These calculated values have been blurred a little, so none is exact.

For tellurium substituted for germanium or silicon at the interface of Ge grown on Si(110) (1.59×10¹⁴ per cm²), the segregation energy relative to bulk germanium at the approximate hybrid DFT (HSE06) level of theory is 0.08 eV.
Question: For V_W-mediated Mo_W diffusion in bcc W, what is the vacancy formation energy E_f in approximate DFT (r2SCAN)? Answer: 4.05 eV.
For the CBO (In2Se3-oct − TeO2) of In2Se3-oct on TeO2, approximate r2SCAN+rVV10 with HSE06 band edges yields about -2.37 eV.
With exchange and correlation described by approximate hybrid DFT (HSE06), the total energy with the impurity replacing Si in the first atomic layer of Si0.75Ge0.25 minus that with it at the main interface site for the Si0.75Ge0.25/Si(110) heterostructure with an interfacial Ge or Si atom replaced by Tl (1.19×10¹⁴ per cm²) (remark: the alloy is an ordered stand-in) is -0.02 eV.
The value we adopt for the approximate r2SCAN+rVV10 with HSE06 band edges VBO (RuAs2 − AgCoO2) of the orthorhombic RuAs2(010)/hexagonal AgCoO2(10-14) interface is about 0.2 eV.
The approximate DFT (r2SCAN) data give the segregation energy at the most favorable site for O in Al at 850 K as about 0.04 eV.
Property: unrelaxed work of separation; system: the largely disordered Hf3Pt–amorphous ZrO2 interface, with 2 interfacial O atoms per nm² (remark: a learned potential made the glass); approximate DFT (r2SCAN) value: 5.36 J m-2.
The approximate DFT (r2SCAN) data give the migration barrier for 3D percolation for Au migration by the interstitial mechanism in YF3 (Pnma, orthorhombic, charge -1) as about 0.5 eV.
Approximate DFT (r2SCAN) segregation energy from bulk GaAs for B in place of Ga or In at the interface of In0.25Ga0.75As on GaAs(001) (0.78×10¹⁴ per cm²): about -0.11 eV.
For a system consisting of W migration by the vacancy mechanism in HfO2 (P21/c, monoclinic, on Hf's site, paired with a vacancy of Hf, charge -2) (remark: The r2SCAN search in the smaller supercell gave a path whose top lies 0.2 eV above this path's highest saddle in that same cell), the approximate hybrid DFT (HSE06) energy barrier for migration along [0 0 1] is 3.71 eV.
Within the approximate HSE06 with spin–orbit coupling approximation, the E_seg (bulk → site) for substitutional B on Ge site 2, coordinated by 3 Ti, 2 Ge and 1 Si, in atomic layer 1 of the Si0.5Ge0.5/amorphous Ti0.50(Si,Ge)0.50 interface (sample 2) takes the value -0.6 eV.
The approximate r2SCAN+rVV10 interfacial work of separation for Pm-3m YZn(100) on Fd-3m Ge(100) (remark: this method failed a lab check: work of separation) is 2.7 J m-2.
The predicted interfacial work of separation for Pm-3m PdCu3(100) on P4/nmm BaHfN2(001) (remark: this method failed a lab check: work of separation), using approximate r2SCAN+rVV10, is about 1.40 J m-2.
Turning to a defect pair of a substitutional niobium impurity at the hafnium site and a substitutional nitrogen impurity at the oxygen site in m-HfO2, the approximate DFT (r2SCAN) ΔE relative to the closest pair (lowest found, q = 0, d = 4.45 Å) amounts to about 0.54 eV.
According to approximate hybrid DFT (HSE06), the (+1/+2) double donor level above the valence band for Zr on Al's site next to Zr on Al's site in wurtzite AlN (P63mc) equals 3.3 eV.
Density functional theory with approximate hybrid DFT (HSE06) puts the Eb (positive if bound) for Cu_Zn^0 + H_i^+1 + e⁻ → (Cu_Zn-H_i)^0 for a defect pair of interstitial hydrogen and a substitutional copper impurity at the zinc site in wurtzite ZnO (#186) at about 1.5 eV.
